Estimated by a model fitted to DFT

## cubic Co<sub>2</sub>MnAl(111) on a trigonal La<sub>2</sub>O<sub>3</sub>(0001) substrate
ML-predicted r2SCAN+rVV10 results
remark: this method failed a lab check: work of separation
separation work: 2.5 J/m²

## R-3m Bi(01-12) on R-3m MoB2(01-12)
ML-predicted r2SCAN+rVV10 results
separation work: 2.1 J/m²

## CuPd(110) on TaSi2(10−11) (C40 structure)
ML-predicted r2SCAN+rVV10 results
remark: this method has passed no lab check, and failed one on pairs that react
ideal work of separation (W<sub>sep</sub>): 3.9 J/m²

## cubic Co<sub>3</sub>O<sub>4</sub>(110) on an orthorhombic LaLuO<sub>3</sub>(100) substrate
ML-predicted r2SCAN+rVV10 results
separation work: 2.6 J/m²

## monoclinic SrGeO<sub>3</sub>(10-1) on a rhombohedral Ca<sub>2</sub>AsI(0001) substrate
ML-predicted r2SCAN+rVV10 results
separation work: 0.5 J/m²

## Ta(110) in contact with LiTaO<sub>3</sub>(11−20)
ML-predicted r2SCAN+rVV10 results
remark: this method failed a lab check: a work of adhesion's change between two substrates
ideal work of separation (W<sub>sep</sub>): 2.6 J/m²

## tetragonal WSi<sub>2</sub>(101) on a hexagonal VB<sub>2</sub>(10-11) substrate
ML-predicted r2SCAN+rVV10 results
separation work: 2.8 J/m²

## cubic V<sub>3</sub>Sb(111) on a trigonal PtTe<sub>2</sub>(0001) substrate
ML-predicted r2SCAN+rVV10 results
separation work: 2.4 J/m²

## hexagonal FeSn(0001) on a cubic NdMg<sub>2</sub>(111) substrate
ML-predicted r2SCAN+rVV10 results
separation work: 2.6 J/m²

## cubic ZrRu(100) on a tetragonal FePd(101) substrate
ML-predicted r2SCAN+rVV10 results
separation work: 3.9 J/m²

## Be(0001) in contact with corundum-type Ga<sub>2</sub>O<sub>3</sub>(11−20)
ML-predicted r2SCAN+rVV10 results
remark: this method failed a lab check: a work of adhesion's change between two substrates
ideal work of separation (W<sub>sep</sub>): 2.3 J/m²

## hexagonal YCo<sub>5</sub>(0001) on a rhombohedral ZnTiO<sub>3</sub>(0001) substrate
ML-predicted r2SCAN+rVV10 results
remark: this method failed a lab check: work of separation
separation work: 2.1 J/m²

## orthorhombic Pd<sub>3</sub>S(001) on a tetragonal IrO<sub>2</sub>(100) substrate
ML-predicted r2SCAN+rVV10 results
separation work: 1.9 J/m²

## P-62m TaN(10-10) on Pm-3m LaPd3(111)
ML-predicted r2SCAN+rVV10 results
separation work: 3.7 J/m²

## orthorhombic Sr<sub>3</sub>Sn<sub>2</sub>O<sub>7</sub>(100) on an orthorhombic Rb<sub>2</sub>Se<sub>3</sub>(010) substrate
ML-predicted r2SCAN+rVV10 results
separation work: 0.5 J/m²

## orthorhombic CaAg(001) on an orthorhombic LaInO<sub>3</sub>(100) substrate
ML-predicted r2SCAN+rVV10 results
remark: this method failed a lab check: work of separation
separation work: 1.7 J/m²